Estimates for ideal, clean interfaces

{"formula": "TaN(10-10) [P-6m2]/tetragonal La2BiO2(103)", "xc": "estimated r²SCAN+rVV10", "ideal work of separation [J m⁻²]": 1.2}
{"formula": "TiO2(101) [P4_2/mnm]/tetragonal HfO2(001)", "xc": "estimated r²SCAN+rVV10", "ideal work of separation [J m⁻²]": 1.9}